Formula & Method & Remark & Rigid work of separation [J/m^2] \\
\hline
a-Al₂O₃/SrPt interface & ML-DFT-r2SCAN & a learned potential made the glass & 1.71 \\
a-ZrO₂/crystalline MoAlN₂ interface & ML-DFT-r2SCAN & a learned potential made the glass & 2.81 \\
a-ZrO₂/crystalline TiZnC₂ interface & ML-DFT-r2SCAN & a learned potential made the glass & 2.58 \\
a-Al₂O₃/Ir₃Sc interface & ML-DFT-r2SCAN & a learned potential made the glass & 2.69 \\
a-ZrO₂/Ti₃Cu interface, interfacial oxygen 4.5 nm⁻² & ML-DFT-r2SCAN & a learned potential made the glass & 4.10 \\
a-ZrO₂/AuBa interface, interfacial oxygen 4.5 nm⁻² & ML-DFT-r2SCAN & a learned potential made the glass & 2.73 \\
a-SiO₂/Ba₃Ir interface & ML-DFT-r2SCAN & a learned potential made the glass & 2.34 \\
a-Al₂O₃/Ba₃Ni interface, interfacial oxygen 2 nm⁻² & ML-DFT-r2SCAN & a learned potential made the glass & 2.30 \\
a-Al₂O₃/W₃Cu interface & ML-DFT-r2SCAN & a learned potential made the glass & 1.94 \\
a-HfSiO₄/PtW interface & ML-DFT-r2SCAN & a learned potential made the glass & 1.15 \\
a-HfSiO₄/crystalline RuW interface, interfacial oxygen 7 nm⁻² & ML-DFT-r2SCAN & a learned potential made the glass & 1.13 \\
a-Al₂O₃/crystalline Mo₃V interface & ML-DFT-r2SCAN & a learned potential made the glass & 2.34 \\
a-Al₂O₃/Sb₃Si interface & ML-DFT-r2SCAN & a learned potential made the glass & 0.33 \\
a-SiO₂/crystalline Hf₃ZrC₄ interface & ML-DFT-r2SCAN & a learned potential made the glass & 1.01 \\
Fe3Mo on amorphous ZrO2 with 7 O/nm² between them & ML-DFT-r2SCAN & a learned potential made the glass & 2.66 \\
a-HfSiO₄/Mg₃Ni interface & ML-DFT-r2SCAN & a learned potential made the glass & 1.31 \\
largely disordered ScTi on amorphous HfO2 & ML-DFT-r2SCAN & a learned potential made the glass & 4.59 \\
a-SiO₂/PtBi interface & ML-DFT-r2SCAN & a learned potential made the glass & 0.04 \\
a-HfSiO₄/crystalline TaPdN₂ interface & ML-DFT-r2SCAN & a learned potential made the glass & 1.06 \\
a-HfO₂/IrW interface, interfacial oxygen 4.5 nm⁻² & ML-DFT-r2SCAN & a learned potential made the glass & 3.04 \\
a-ZrO₂/largely disordered Ti interface, interfacial oxygen 2 nm⁻² & ML-DFT-r2SCAN & a learned potential made the glass & 4.96 \\
TcNb on amorphous Al2O3 & ML-DFT-r2SCAN & a learned potential made the glass & 2.57 \\
SiCo on amorphous HfO2 & ML-DFT-r2SCAN & a learned potential made the glass & 1.55 \\
a-Al₂O₃/crystalline Ta₃V interface, interfacial oxygen 4.5 nm⁻² & ML-DFT-r2SCAN & a learned potential made the glass & 2.25 \\